Machine-learning estimates, not calculations

Within ML-r2SCAN+rVV10, Ta2C(0001) with a Pt(001) overlayer (remark: this method has passed no lab check, and failed one on pairs that react) is found to have a work of separation of 6.9 J/m². Within ML-r2SCAN+rVV10, AgInO2(01-12) [R-3m] with a ZrSi(010) [Cmcm] overlayer (remark: this method failed a lab check: work of separation) is found to have a work of separation of 1.4 J/m². Within ML-r2SCAN+rVV10, BaMgF4(010) [Cmc2_1] with a TaSe3(001) [P2_1/m] overlayer (remark: this method failed a lab check: work of separation) is found to have a work of separation of 0.2 J/m². Fm-3m ScSb(100) on Pnma Ni3B(010) was studied in ML-r2SCAN+rVV10, where its work of separation equals 2.8 J/m². Within ML-r2SCAN+rVV10, Rb2PbCl6(110) [Fm-3m] with a Nb3Ge(110) [Pm-3n] overlayer (remark: this method failed a lab check: work of separation) is found to have a work of separation of 2.5 J/m². CrB4(001) [Pnnm] with a NdPt2(111) [Fd-3m] overlayer was studied in ML-r2SCAN+rVV10, where its work of separation equals 3.8 J/m². Within ML-r2SCAN+rVV10, ZrB12(100) [Fm-3m] with a TmMg(110) [Pm-3m] overlayer is found to have a work of separation of 3.7 J/m². P63/mmc Tl(10-10) on P-3m1 Co2AlSi2(01-11) was studied in ML-r2SCAN+rVV10, where its work of separation equals 1.3 J/m².